Machine-learning estimates for materials that may not exist.

amorphous Si95La5 oxynitride with 69% N by ML-r²SCAN+rVV10 (remark: a learned potential made the glass) -> formation energy relative to the pure elements -1.62 eV atom⁻¹
Re(0001) on top of X1 oxyorthosilicate-structured La2SiO5(100) by ML-r²SCAN+rVV10 (remark: this method failed a lab check) -> work of separation W_sep 1.20 J m⁻²
In0.1875Ga0.8125As/MgSe on GaAs0.375P0.625(001) by ML-HSE06+SOC (remark: this method failed a lab check) -> conduction band discontinuity ΔE_c (positive if higher in MgSe) 0.30 eV
amorphous Ge36In7Te57 by ML-r²SCAN+rVV10 (remark: a learned potential made the glass) -> ρ 5.56 g/cc
tetragonal CaHAt (P4/nmm) by ML-G0W0 with spin-orbit coupling -> estimated band gap 4.35 eV
Mg2Ge2SbP3 (C2), P vacancy by ML-r²SCAN+rVV10 with HSE06 band edges (remark: further charges may be stable) -> (+/0) level relative to the valence band maximum 0.49 eV
hexagonal Hf (P63/mmc), dilute-limit Zn incorporation by ML-r²SCAN -> solution enthalpy referenced to the pure solute element 0.03 eV
Sc3Mn2AlRe3 (I4/mmm) by ML-r²SCAN, quasi-harmonic to first order -> direction-averaged linear expansion coefficient α_L(300 K) computed with the r2SCAN functional 7.9 ×10⁻⁶ K⁻¹
monoclinic Rb6I3BrCl2 (C2/m) by ML-r²SCAN and r²SCAN+rVV10 -> electronic dielectric constant 2.54
orthorhombic Ag5AsS4Br2 (Amm2) by ML-r²SCAN -> effective mass of holes 1.24 m_e
Co0.61Sc0.22Nb0.17 metallic glass by ML-r²SCAN (remark: a learned potential made the glass; the modulus is about 15% above a fully relaxed glass's) -> Young modulus 111 GPa
monoclinic Hg2GeF8 (C2/m), (20-1)-oriented surface, from the bulk band edges by ML-HSE06 -> ionisation energy 10.23 eV
tetragonal Ru2K4OBr10 (I4/mmm), (001)-oriented surface, from the bulk band edges by ML-r²SCAN+rVV10 -> ionisation energy 5.50 eV
amorphous SiO2/HfO2 with a mixed-oxide dipole layer (50% Ce, 50% Ge) by ML-r²SCAN (remark: a learned potential made the glass; this method failed a lab check; the HfO2 is largely crystalline) -> ΔV_th -0.401 V
1T-TaS2 contact to single-layer HfSe2 by ML-r²SCAN+rVV10 with HSE06 band edges (remark: this method failed a lab check) -> n-type SBH 0.46 eV
amorphous Si57Al24Sc19 oxide by ML-r²SCAN (remark: a learned potential made the glass) -> energy of formation (E_form) -3.09 eV atom⁻¹
monoclinic InHg2Se (C2/m), (112)-oriented surface by ML-r²SCAN+rVV10 -> vacuum work function 4.23 eV
hexagonal ThBaI6 (P-6) by ML-HSE06 -> estimated band gap 2.96 eV
Al0.5Ga0.5As0.625Sb0.375–InAlP (In fraction 0.5) heterointerface, strained to InP (001) by ML-HSE06+SOC (remark: this method failed a lab check) -> conduction band discontinuity ΔE_c (positive if higher in In0.5Al0.5P) -0.28 eV
SiGe (Ge fraction 0.9375)–SiGe (Ge fraction 0.25) heterointerface, strained to Si (001) by ML-HSE06+SOC (remark: this method failed a lab check) -> valence band discontinuity ΔE_v (positive if higher in Si0.0625Ge0.9375) 0.73 eV
Sr7Sn(BO3)6 (Pmna) by ML-r²SCAN -> static dielectric constant 9.9
monoclinic Co5Ca6O15 (P21) by ML-r²SCAN+U -> estimated band gap 1.28 eV
OMg3Ga (I4mm) by ML-r²SCAN -> plasma frequency ω_p 4.95 eV
BaRa3Cu8O16 (Cc), interstitial H by an ML model of the study of a defect (r²SCAN, against HSE06's band edges) (remark: further charges may be stable) -> mid-gap defect formation energy in the most favourable chemical-potential limit 0.05 eV
cubic TaPdSc6 (Pm-3), (210)-oriented surface by ML-r²SCAN -> vacuum work function 3.37 eV
Mg2Y–Si(110) interface by ML-r²SCAN with HSE06 band edges (remark: this method failed a lab check) -> n-type SBH 0.35 eV
a-Ge0.66Se0.27As0.07 by an ML model of a learned potential -> ρ 4.78 g/cc
orthorhombic Pd3BiO6 (Cmmm) by ML-r²SCAN -> bulk modulus B 184 GPa
La4NbPd5 (P4/mmm) by ML-r²SCAN -> estimated band gap 0.00 eV
triclinic C6H18B10S2 (P-1), (001)-oriented surface by ML-r²SCAN+rVV10 -> ionisation energy 6.27 eV
tetragonal Ni2BaN4 (I4/mmm), neutral missing N atom, in the nitrogen-rich limit by ML-r²SCAN -> E_form 0.69 eV
monoclinic ZnBScSe2S2 (C2) by ML-HSE06 -> estimated band gap 2.05 eV